Estimated by a model fitted to DFT

Q: What does estimated r²SCAN+rVV10 give for HfSi2(111) with a Ti(0001) overlayer (remark: this method has passed no lab check, and failed one on pairs that react)?
A: The W_sep is 4.35 J/m².

Task: estimate the estimated r²SCAN+rVV10 result for CuBS2(101) deposited on RbO(011).
Answer: W_sep 0.68 J/m²

Q: What does estimated r²SCAN+rVV10 give for Li(110) on NaF(110) (rock salt structure) (remark: this method failed a lab check: a work of adhesion's change between two substrates)?
A: The W_sep is 0.81 J/m².

Task: estimate the estimated r²SCAN+rVV10 result for Pb3O4(100) deposited on cubic GeTe(110).
Answer: W_sep 0.52 J/m²

Q: What does estimated r²SCAN+rVV10 give for Pnnm Zr2Se(100) on P63/mmc Ru(0001)?
A: The W_sep is 2.92 J/m².

Task: estimate the estimated r²SCAN+rVV10 result for NbAs(001) deposited on YB12(110).
Answer: W_sep 4.45 J/m²

Task: estimate the estimated r²SCAN+rVV10 result for Ag(111) deposited on Li2O(111) (remark: this method failed a lab check: work of separation).
Answer: W_sep 0.58 J/m²

Q: What does estimated r²SCAN+rVV10 give for WC(10-11) deposited on RbTmO2(10-14) (remark: this method failed a lab check: work of separation)?
A: The W_sep is 1.86 J/m².

Q: What does estimated r²SCAN+rVV10 give for InGaAs2(001) [zincblende (100)] deposited on MgAl2O4(100)?
A: The W_sep is 1.32 J/m².

Task: estimate the estimated r²SCAN+rVV10 result for Ca-terminated CaSnO3(010) with a Na(110) overlayer (remark: this method failed a lab check: a work of adhesion's change between two substrates).
Answer: W_sep 0.68 J/m²

Q: What does estimated r²SCAN+rVV10 give for ZrSi2(010) deposited on LaRu2(100)?
A: The W_sep is 4.86 J/m².

Q: What does estimated r²SCAN+rVV10 give for Pa(101) deposited on LiZn(100)?
A: The W_sep is 2.77 J/m².

Q: What does estimated r²SCAN+rVV10 give for Mo2GaC(10-12) deposited on Ag(110)?
A: The W_sep is 2.16 J/m².

Q: What does estimated r²SCAN+rVV10 give for P6/mmm LaCu2(0001) on Fm-3m Ag(111)?
A: The W_sep is 2.17 J/m².

Task: estimate the estimated r²SCAN+rVV10 result for Tm(10-11) deposited on Mo3B2(201).
Answer: W_sep 3.8 J/m²

Q: What does estimated r²SCAN+rVV10 give for FeRh(100) deposited on Bi2Ir2O7(100)?
A: The W_sep is 4.16 J/m².

Task: estimate the estimated r²SCAN+rVV10 result for HgIn(10-14) deposited on SiC(110) [F-43m] (remark: this method failed a lab check: work of separation).
Answer: W_sep 1.66 J/m²

Task: estimate the estimated r²SCAN+rVV10 result for CaNb2O4(100) deposited on TlBr(110).
Answer: W_sep 0.76 J/m²

Task: estimate the estimated r²SCAN+rVV10 result for TaO2(110) deposited on TiRu(100).
Answer: W_sep 3.05 J/m²

Task: estimate the estimated r²SCAN+rVV10 result for TaNi3(010) deposited on Pd(100).
Answer: W_sep 4.68 J/m²

Task: estimate the estimated r²SCAN+rVV10 result for P63mc MoN(10-10) on P4/mmm Sr2Nb5O9(001).
Answer: W_sep 2.01 J/m²

Q: What does estimated r²SCAN+rVV10 give for I4/mmm NbGa3(001) on Fm-3m PtIn2(111)?
A: The W_sep is 1.83 J/m².

Task: estimate the estimated r²SCAN+rVV10 result for W2C(101) deposited on LaRh(010).
Answer: W_sep 2.95 J/m²

Q: What does estimated r²SCAN+rVV10 give for Pm-3m MgAu(100) on Imma BaAg2(011)?
A: The W_sep is 1.58 J/m².

Q: What does estimated r²SCAN+rVV10 give for Cr3C2(001) deposited on NiSb2(101)?
A: The W_sep is 2.67 J/m².

Task: estimate the estimated r²SCAN+rVV10 result for Fm-3m Pt(110) on P63/mmc Ru2B3(10-10).
Answer: W_sep 4.49 J/m²

Q: What does estimated r²SCAN+rVV10 give for Ti4O5(100) deposited on ZrN(100)?
A: The W_sep is 1.77 J/m².

Task: estimate the estimated r²SCAN+rVV10 result for TiSi2(111) [Fddd] deposited on monoclinic MoO2(100).
Answer: W_sep 1.44 J/m²

Q: What does estimated r²SCAN+rVV10 give for V2C(010) deposited on Hf2S(0001)?
A: The W_sep is 4.66 J/m².

Task: estimate the estimated r²SCAN+rVV10 result for InGaP2(100) [zincblende (110)] deposited on Li2S(110).
Answer: W_sep 1.22 J/m²

Q: What does estimated r²SCAN+rVV10 give for Cu3Al(100) deposited on Mg(10-10)?
A: The W_sep is 2.01 J/m².

Q: What does estimated r²SCAN+rVV10 give for P21/c MoO2(10-1) on Pm-3m LiTl(110)?
A: The W_sep is 1.53 J/m².